# Machine-learning estimates for materials that may not exist (not calculations)

crystal; space group; system; functional; remark; transition level above valence band (+1/0) [eV]
InNaSe₃Zn; Cmcm; chromium replacing zinc (Cr_Zn); ML-DD-RSH-CAM; further charges may be stable; 0.72
OTe₃Zn₄; Pmm2; vanadium replacing zinc; ML-HSE06; further charges may be stable; 0.64
CSi; P6₃mc; arsenic replacing silicon (As_Si); ML-r2SCAN with HSE06 band edges; further charges may be stable; 2.90
β-AlBaF₅; -; potassium replacing barium (K_Ba); ML-r2SCAN with HSE06 band edges; further charges may be stable; 1.10
Ca2Sn; Pnma; Sb on Sn's site; ML-r2SCAN with HSE06 band edges; further charges may be stable; 0.39
zircon-type AsErO₄; -; arsenic-site vacancy (V_As); ML-r2SCAN with HSE06 band edges; "further charges may be stable; 4f levels left out"; 2.95
Al₈As₇Sb; F-43m; germanium replacing antimony (Ge_Sb); ML-HSE06; further charges may be stable; 0.06
CuGa₂GeLa₃Se₁₂; Cm; germanium-site vacancy (V_Ge); ML-HSE06; further charges may be stable; 0.51
GeS₄Zn₂; Pmn2₁; hydrogen in an interstitial position (Hᵢ); ML-HSE06; further charges may be stable; 2.23
Al₂InSb₃; Cc; antimony-on-aluminum antisite defect (Sb_Al); ML-r2SCAN+rVV10 with HSE06 band edges; further charges may be stable; 0.86
SbScTe₃; Pnma; thulium replacing scandium (Tm_Sc); ML-HSE06; "further charges may be stable; 4f levels left out"; 0.01
BiKO₃; R-3c; interstitial bismuth (Biᵢ); ML-r2SCAN with HSE06 band edges; further charges may be stable; 1.90
FSTb; P4/nmm; zirconium replacing terbium (Zr_Tb); ML-HSE06; "further charges may be stable; 4f levels left out"; 2.03
Cu₂HgS₄Sn; I-42m; chlorine replacing sulfur (Cl_S); ML-HSE06; further charges may be stable; 0.67
Ga₇N₈Sc; C2; nitrogen-on-scandium antisite defect (N_Sc); ML-HSE06; further charges may be stable; 2.06
Ba2Si5N8; Pmn21; O on N's site; ML-HSE06; further charges may be stable; 3.96